A fitted model's guesses (not simulated directly)

formula; space group; theory; remark; result
SrSnPbO5; C2/c; ML-DFT-r2SCAN; -; predicted electronic band gap 1.6 eV
rhombohedral Bi2Te2S(0001) with a rhombohedral KHoS2(10-14) overlayer; -; ML-r2SCAN+rVV10; this method failed a lab check; W_sep 0.3 J/m^2
Pd(111) on Na2O(111) (antifluorite structure); -; ML-r2SCAN+rVV10; this method failed a lab check; W_sep 0.7 J/m^2
CuZn(110) on N-ended Ti3AlN(001) (antiperovskite structure); -; ML-r2SCAN+rVV10; this method failed a lab check; W_sep 2.4 J/m^2